| formula | space group | theory | minimum plasma energy ħω_p [eV] |
|---|---|---|---|
| PaSn3Sb9 | P-62m | ML-r2SCAN+rVV10 | 1.7 |
| Pd₃MgSn | C2/c | ML-r2SCAN | 5.5 |
| NaAgBi12Te4 | R3m | ML-r2SCAN | 0.7 |
| Ir₃Cu₂Ga₉ | Immm | ML-r2SCAN | 3.1 |
| Mo2Au5Ga2 | P4/mmm | ML-r2SCAN | 4.0 |
| Ra₄Ca₁₂Pu₄Mn₅S₁₅ | I4/mmm | ML-r2SCAN | 0.0 |
| Co₃Mo₅ | Pmm2 | ML-r2SCAN | 2.9 |
| SrCaAl3Te2 | I4/mmm | ML-r2SCAN | 1.3 |